Machine-learning estimates, not calculations

| formula | symmetry | case | theory | result |
|---|---|---|---|---|
| cubic indium(III) oxide | - | Mo atom occupying an In lattice site complexed with a W atom occupying an In lattice site | surrogate hybrid DFT (HSE06) | E_bind for neutral defects (positive = bound) -0.29 eV |
| ZB gallium arsenide | - | Al atom occupying a Ga lattice site complexed with a Mn atom occupying a Ga lattice site | ML-estimated hybrid DFT (HSE06) | E_bind for Al_Ga^{0} + Mn_Ga^{0} -> (Al_Ga-Mn_Ga)^{0} (positive = bound) 0.05 eV |
| monoclinic hafnia | - | Be atom occupying a Hf lattice site complexed with a Si atom occupying an O lattice site | ML-hybrid DFT (HSE06) | E_bind for Be_Hf^{-2} + Si_O^{+6} -> (Be_Hf-Si_O)^{+4} (positive = bound) 5.4 eV |
| hexagonal gallium nitride | - | Zn atom occupying a Ga lattice site complexed with the Cr interstitial | estimated hybrid DFT (HSE06) | E_bind for Zn_Ga^{-1} + Cr_i^{+1} -> (Zn_Ga-Cr_i)^{0} (positive = bound) 0.98 eV |
| wurtzite aluminum nitride | P6_3mc | Zr atom occupying an Al lattice site complexed with the Cl interstitial | surrogate hybrid DFT (HSE06) | E_bind for EF at the VBM (positive = bound) -0.12 eV |
| periclase (magnesium oxide) | - | Cl interstitial complexed with the Cu interstitial | estimated hybrid DFT (HSE06) | E_bind for Cl_i^{-1} + Cu_i^{-1} -> (Cl_i-Cu_i)^{-2} (positive = bound) 0.38 eV |
| θ-aluminum oxide | C2/m | W atom occupying an Al lattice site complexed with a vacant O site | ML-hybrid DFT (HSE06) | E_bind for W_Al^{-1} + Va_O^{0} -> (W_Al-Va_O)^{-1} (positive = bound) 1.89 eV |
| IGZO (InGaZnO4) | P2/m | Be atom occupying a Zn lattice site complexed with a Si atom occupying a Zn lattice site, an ordered alloy | estimated hybrid DFT (HSE06) | E_bind for Be_Zn^{0} + Si_Zn^{+2} -> (Be_Zn-Si_Zn)^{+2} (positive = bound) 0.15 eV |
| alpha-quartz silica | - | B atom occupying a Si lattice site complexed with a Sc atom occupying a Si lattice site | surrogate hybrid DFT (HSE06) | E_bind for B_Si^{-1} + Sc_Si^{-1} -> (B_Si-Sc_Si)^{-2} (positive = bound) -0.81 eV |
| C | Fd-3m | Sn on C's site next to interstitial Na | ML-estimated hybrid DFT (HSE06) | E_bind for Sn_C^{0} + Na_i^{+1} + 2 e⁻ -> (Sn_C-Na_i)^{-1} (positive = bound) 0.46 eV |
| diamond cubic silicon | - | substitutional As atom complexed with a substitutional B atom | ML-estimated hybrid DFT (HSE06) | E_bind for As_Si^{+1} + B_Si^{-1} -> (As_Si-B_Si)^{0} (positive = bound) 0.37 eV |
| 4H-silicon carbide | - | In atom occupying a Si lattice site complexed with a S atom occupying a C lattice site | ML-predicted hybrid DFT (HSE06) | E_bind for EF at the VBM (positive = bound) 0.89 eV |
| zincblende indium phosphide | F-43m | C atom occupying a P lattice site complexed with a W atom occupying an In lattice site | estimated hybrid DFT (HSE06) | E_bind for EF at midgap (positive = bound) 0.9 eV |
| β-Ga2O3 | C2/m | Hf on Ga's site next to interstitial C | ML-hybrid DFT (HSE06) | E_bind for neutral defects (positive = bound) 0.21 eV |
| wurtzite zinc oxide | P6_3mc | Cu interstitial complexed with the N interstitial | ML-estimated hybrid DFT (HSE06) | E_bind for neutral defects (positive = bound) 1.92 eV |